## amorphous SiO$_{2}$/HfO$_{2}$ gate stack with 75% Al–25% B oxide dipole layer
ML-r²SCAN results
remark: a learned potential made the glass; this method failed a lab check; the HfO2 is largely crystalline
threshold voltage shift ΔV$_{th}$: 0.136 V

## amorphous SiO$_{2}$/HfO$_{2}$ gate stack with 50% Ga–50% V oxide dipole layer
ML-r²SCAN results
remark: a learned potential made the glass; this method failed a lab check; the HfO2 is largely crystalline
threshold voltage shift ΔV$_{th}$: -0.018 V

## amorphous SiO$_{2}$/HfO$_{2}$ gate stack with 75% Ti–25% Mg oxide dipole layer
ML-r²SCAN results
remark: a learned potential made the glass; this method failed a lab check; the HfO2 is largely crystalline
threshold voltage shift ΔV$_{th}$: -0.132 V

## a-SiO$_{2}$/(Pb,Y)O$_{x}$/a-HfO$_{2}$ (interlayer with Pb:Y = 50:50 and 3.6×10¹⁴ cations cm⁻²)
ML-r²SCAN results
remark: a learned potential made the glass; this method failed a lab check; the HfO2 is largely crystalline
threshold voltage shift ΔV$_{th}$: -0.692 V

## amorphous SiO$_{2}$/HfO$_{2}$ gate stack with 50% Sn–50% Mg oxide dipole layer
ML-r²SCAN results
remark: a learned potential made the glass; this method failed a lab check; the HfO2 is largely crystalline
threshold voltage shift ΔV$_{th}$: -0.170 V

## amorphous SiO$_{2}$/HfO$_{2}$ gate stack with 75% Lu–25% Ra oxide dipole layer
ML-r²SCAN results
remark: a learned potential made the glass; this method failed a lab check; the HfO2 is largely crystalline
threshold voltage shift ΔV$_{th}$: -0.492 V

## amorphous SiO2/HfO2 with an oxide layer of 75% B and 25% Ba
ML-r²SCAN results
remark: a learned potential made the glass; this method failed a lab check; the HfO2 is largely crystalline
threshold voltage shift ΔV$_{th}$: -0.684 V

## amorphous SiO2/HfO2 with an oxide layer of 50% Ac and 50% Ga
ML-r²SCAN results
remark: a learned potential made the glass; this method failed a lab check; the HfO2 is largely crystalline
threshold voltage shift ΔV$_{th}$: -0.366 V

## amorphous SiO2/HfO2 with an oxide layer of 75% Po and 25% Lu
ML-r²SCAN results
remark: a learned potential made the glass; this method failed a lab check; the HfO2 is largely crystalline
threshold voltage shift ΔV$_{th}$: -0.772 V

## amorphous SiO2/HfO2 with an oxide layer of 75% Ba and 25% Gd
ML-r²SCAN results
remark: a learned potential made the glass; this method failed a lab check; the HfO2 is largely crystalline
threshold voltage shift ΔV$_{th}$: -1.159 V

## SiO$_{2}$/HfO$_{2}$ (amorphous, dipole layer: Tl oxide, cation dose: 10.9×10¹⁴/cm²)
ML-r²SCAN results
remark: a learned potential made the glass; this method failed a lab check; the HfO2 is largely crystalline
threshold voltage shift ΔV$_{th}$: -1.157 V

## amorphous SiO$_{2}$/HfO$_{2}$ gate stack with 75% U–25% Eu oxide dipole layer
ML-r²SCAN results
remark: a learned potential made the glass; this method failed a lab check; the HfO2 is largely crystalline
threshold voltage shift ΔV$_{th}$: -0.221 V

## amorphous SiO$_{2}$/HfO$_{2}$ gate stack with 75% P–25% Sr oxide dipole layer
ML-r²SCAN results
remark: a learned potential made the glass; this method failed a lab check; the HfO2 is largely crystalline
threshold voltage shift ΔV$_{th}$: -0.615 V

## amorphous SiO2/HfO2 with an oxide layer of 75% Al and 25% Gd
ML-r²SCAN results
remark: a learned potential made the glass; this method failed a lab check; the HfO2 is largely crystalline
threshold voltage shift ΔV$_{th}$: -0.046 V

## amorphous SiO2/HfO2 with an oxide layer of 75% Cs and 25% La
ML-r²SCAN results
remark: a learned potential made the glass; this method failed a lab check; the HfO2 is largely crystalline
threshold voltage shift ΔV$_{th}$: -1.866 V

## amorphous SiO$_{2}$/HfO$_{2}$ gate stack with 75% Nb–25% P oxide dipole layer
ML-r²SCAN results
remark: a learned potential made the glass; this method failed a lab check; the HfO2 is largely crystalline
threshold voltage shift ΔV$_{th}$: -0.325 V